{"compound": "BiLaNaSb3O11", "space_group": "P23, #195", "system": "(111) slab", "method": "ML-r2SCAN", "valence band maximum below the vacuum level [eV]": 6.08}
{"compound": "amorphous (GeO2)0.75(SrO)0.25", "method": "ML-r2SCAN", "remark": "a learned potential made the glass", "ΔE_form [eV per atom]": -2.34}
{"compound": "PtRh2V3", "space_group": "P4/mmm, #123", "method": "ML-r2SCAN", "plasma energy ħω_p [eV]": 4.86}
{"compound": "Sr2CdO3", "space_group": "Immm", "system": "Cd vacancy, in the growth that favours it most", "method": "ML-r2SCAN with HSE06 band edges", "remark": "further charges may be stable", "formation energy (E_F = E_g/2) [eV]": 1.43}